{"compound": "Fr3NpF6", "space_group": "I4122", "method": "ML-HSE06", "index of refraction": 1.520}
{"compound": "Mg3CdTe4", "space_group": "P-43m", "method": "ML-HSEsol, of the electrons alone, at long wavelengths", "index of refraction": 2.33}
{"compound": "RbAlGeO4", "space_group": "#167", "method": "ML-HSE06", "index of refraction": 1.556}
{"compound": "CsNaNb4O10", "space_group": "#160", "method": "ML-r²SCAN", "index of refraction": 2.96}
{"compound": "FrAs3O8", "space_group": "P-3", "method": "ML-HSEsol, of the electrons alone, at long wavelengths", "index of refraction": 1.71}
{"compound": "TlP3O8", "space_group": "C2/c", "method": "ML-HSE06, of the electrons alone, at long wavelengths", "index of refraction": 1.628}
{"compound": "Al2Si2O7", "space_group": "C2/c", "method": "ML-HSE06", "index of refraction": 1.638}
{"compound": "RbMnI3", "space_group": "#194", "method": "ML-r2SCAN+U+rVV10 and HSE06", "index of refraction": 1.93}